Rough figures, taken from calculations and perturbed at random

approximate HSE06 predicts that the first-neighbour pair formed by an extra H atom between lattice sites and an extra O atom between lattice sites in polar orthorhombic HfO2 has a binding energy (attraction positive) for H_i(+1) + O_i(-2) → H_i–O_i(-1) of 1.2 eV.